Estimates for ideal, clean interfaces

Crystal & Method & Remark & Work of separation [J/m²] \\
\hline
tetragonal niobium phosphide (101) deposited on tetragonal CuAu (110) & estimated r2SCAN+rVV10 & - & 3.05 \\
β-Co (110) deposited on K2NiF4-type Ba2ZrS4 (001) & estimated r2SCAN+rVV10 & this method failed a lab check: work of separation & 1.26 \\
cubic iron (110) deposited on hexagonal Nb3S4 (10-10) & estimated r2SCAN+rVV10 & - & 2.16 \\
cubic lutetium titanate (100) deposited on orthorhombic inverse perovskite Sr3SiO (010) & estimated r2SCAN+rVV10 & - & 2.26 \\